the Fe(110)/Ca-terminated CaSnO₃(010) interface was studied in ML-r2SCAN+rVV10 with HSE06 band edges, where its electron barrier equals 0.3 eV.